Estimated by a model fitted to DFT

| Crystal | Space group | System | Functional | Result |
|---|---|---|---|---|
| ferroelectric orthorhombic hafnium oxide | - | boron-silicon pair (B_{Hf}–Si_{Hf}) | surrogate hybrid DFT (HSE06) | pairing energy for (B_{Hf}-Si_{Hf})••• formed from B_{Hf}•• + Si_{Hf}• (> 0 is attractive) 0.88 eV |
| m-zirconia | - | tungsten-chromium pair (W_{Zr}–Cr_{i}) | ML-predicted hybrid DFT (HSE06) | pairing energy for (W_{Zr}-Cr_{i})••••• formed from W_{Zr}•• + Cr_{i}••• (> 0 is attractive) -0.93 eV |
| bixbyite indium oxide | Ia-3, No. 206 | carbon-iron pair (C_{O}–Fe_{i}) | estimated hybrid DFT (HSE06) | pairing energy for (C_{O}-Fe_{i})•• formed from C_{O}•• + Fe_{i}× (> 0 is attractive) 0.74 eV |
| beta-silicon nitride | P6_3/m, No. 176 | manganese-hydrogen pair (Mn_{Si}–H_{i}) | ML-predicted hybrid DFT (HSE06) | pairing energy for EF = Ev + Eg/2 (> 0 is attractive) 1.83 eV |
| cubic gallium phosphide | - | indium-antimony pair (In_{Ga}–Sb_{Ga}) | ML-predicted hybrid DFT (HSE06) | pairing energy for (In_{Ga}-Sb_{Ga})× formed from In_{Ga}× + Sb_{Ga}× (> 0 is attractive) 0.09 eV |
| HZO | Pc, No. 7 | yttrium-chromium pair (Y_{Zr}–Cr_{i}), ordered alloy | ML-predicted hybrid DFT (HSE06) | pairing energy for neutral defects (> 0 is attractive) 3.53 eV |
| HfSiO4 | I41/amd | Be on Si's site next to In on Si's site | estimated hybrid DFT (HSE06) | pairing energy for p-type limit, EF = Ev (> 0 is attractive) 0.66 eV |
| cubic scandium oxide | Ia-3, No. 206 | germanium-tantalum pair (Ge_{Sc}–Ta_{Sc}) | estimated hybrid DFT (HSE06) | pairing energy for (Ge_{Sc}-Ta_{Sc})• formed from Ge_{Sc}′ + Ta_{Sc}•• (> 0 is attractive) 0.86 eV |
| bixbyite yttrium oxide | - | sodium-silicon pair (Na_{Y}–Si_{Y}) | surrogate hybrid DFT (HSE06) | pairing energy for (Na_{Y}-Si_{Y})′′′ formed from Na_{Y}′′ + Si_{Y}′ (> 0 is attractive) -0.12 eV |
| Si2N2O | Cmc21 | Li on Si's site next to interstitial Li | ML-estimated hybrid DFT (HSE06) | pairing energy for (Li_{Si}-Li_{i})′′ formed from Li_{Si}′′′ + Li_{i}• (> 0 is attractive) 3.38 eV |
| wurtzite beryllium oxide | - | rhenium-nitrogen pair (Re_{Be}–N_{i}) | ML-hybrid DFT (HSE06) | pairing energy for (Re_{Be}-N_{i})′′ formed from Re_{Be}′ + N_{i}′ (> 0 is attractive) 2.38 eV |
| rocksalt magnesium oxide | - | germanium-lithium pair (Ge_{Mg}–Li_{Mg}) | ML-predicted hybrid DFT (HSE06) | pairing energy for (Ge_{Mg}-Li_{Mg})′ formed from Ge_{Mg}× + Li_{Mg}′ (> 0 is attractive) 0.19 eV |
| zinc-blende AlAs | F-43m | N on As's site next to S on As's site | surrogate hybrid DFT (HSE06) | pairing energy for EF = Ev + Eg/2 (> 0 is attractive) 0.02 eV |
| IGZO | P2/m, No. 10 | arsenic-sodium pair (As_{In}–Na_{i}), ordered alloy | ML-hybrid DFT (HSE06) | pairing energy for (As_{In}-Na_{i})••• formed from As_{In}•• + Na_{i}• (> 0 is attractive) -0.46 eV |
| 2H-molybdenum disulfide | P6_3/mmc, No. 194 | arsenic-boron pair (As_{S}–B_{Mo}) | surrogate hybrid DFT (HSE06) | pairing energy for EF = Ev + Eg/2 (> 0 is attractive) 0.43 eV |
| tetragonal rutile tin dioxide | - | arsenic-zirconium pair (As_{Sn}–Zr_{Sn}) | surrogate hybrid DFT (HSE06) | pairing energy for neutral defects (> 0 is attractive) 0.18 eV |